# ML estimates for possibly hypothetical materials

According to ML-r²SCAN, orthorhombic Ge1 Rh5 Sn6 in Cmmm has an elastic constant C13 of 103 GPa.
At the ML-r²SCAN+rVV10 level, tetragonal Br2 Cs1 F1 in P4/mmm shows an elastic constant C13 of 12 GPa.
According to ML-r²SCAN, monoclinic silver copper iron oxide Ag2CuFeO4 in P2/m has an elastic constant C13 of 96 GPa.
According to ML-r²SCAN+rVV10, triclinic Br4 Cu1 Ge10 H8 N2 in P-1 has an elastic constant C13 of 12 GPa.
At the ML-r²SCAN level, hexagonal Al4 Au6 Ge2 Ru1 Zn3 in P6/mmm shows an elastic constant C13 of 89 GPa.
According to ML-r²SCAN, Ag4B3Pd2 in P-1 has an elastic constant C13 of 96 GPa.
According to ML-r²SCAN, triclinic Cu2 Ga1 Nd1 O7 Sr2 in P-1 has an elastic constant C13 of 75 GPa.
According to ML-r²SCAN, monoclinic Ba2Ir2Ga3Sn intermetallic in Cm has an elastic constant C13 of 38 GPa.
At the ML-r²SCAN+rVV10 level, hexagonal La3CuBi5 intermetallic in P63/mcm shows an elastic constant C13 of 40 GPa.
According to ML-r²SCAN, Y2NiAuAl4 in Amm2 has an elastic constant C13 of 46 GPa.
According to ML-r²SCAN, Zr4AgGa3 in Pmm2 has an elastic constant C13 of 74 GPa.
At the ML-r²SCAN level, hexagonal manganese tantalum sulfide MnTa4S8 in P63/mmc shows an elastic constant C13 of 23 GPa.
At the ML-r²SCAN level, rhombohedral YPdScZn intermetallic in R3m shows an elastic constant C13 of 56 GPa.
According to ML-r²SCAN, WCr2Pt8 in Immm has an elastic constant C13 of 176 GPa.
At the ML-r²SCAN+U level, NaAlNiWO6 in P21 shows an elastic constant C13 of 98 GPa.
According to ML-r²SCAN, CaBi in C2/m has an elastic constant C13 of 21 GPa.
At the ML-r²SCAN level, tetragonal sodium copper vanadium sulfide NaCu2VS4 in P-42m shows an elastic constant C13 of 12 GPa.
According to ML-r²SCAN, hexagonal Mg2Ni3Ga intermetallic in P63/mmc has an elastic constant C13 of 74 GPa.
According to ML-r²SCAN, monoclinic silver sodium rhodium oxide Ag2NaRhO4 in C2/c has an elastic constant C13 of 79 GPa.
At the ML-r²SCAN level, orthorhombic TbMgPd intermetallic in Pnma shows an elastic constant C13 of 59 GPa.
At the ML-r²SCAN level, tetragonal Ni5Pt4Au intermetallic in P4/mmm shows an elastic constant C13 of 178 GPa.
At the ML-r²SCAN level, tetragonal Ag3 Bi3 Ho2 Li2 S12 Si1 in P42/m shows an elastic constant C13 of 38 GPa.
At the ML-r²SCAN level, rhombohedral gadolinium yttrium bismuth oxide Gd2YBi3O9 in R-3 shows an elastic constant C13 of 51 GPa.
According to ML-r²SCAN, trigonal Ga1 Ge2 Li2 Si3 in P3m1 has an elastic constant C13 of 24 GPa.